Machine-learning estimates, not calculations

Pb(111)/OsB₂(110) (ruthenium diboride structure) interface / ML-r²SCAN+rVV10 (remark: this method has passed no lab check, and failed one on pairs that react) / work of separation (WoS) 1.49 J m-2
rhombohedral NiS(022̄1)/perovskite KMgH₃(110) stack / ML-r²SCAN+rVV10 (remark: this method failed a lab check: work of separation) / work of interfacial separation 1.2 J m-2
Fm-3m Co(100) on R-3c GaF3(10-14) / ML-r²SCAN+rVV10 (remark: this method failed a lab check: work of separation) / work of interfacial separation 1.03 J m-2
orthorhombic TaNi₃(010)/hexagonal AuSn(101̄1) stack / ML-r²SCAN+rVV10 / work of interfacial separation 3.61 J m-2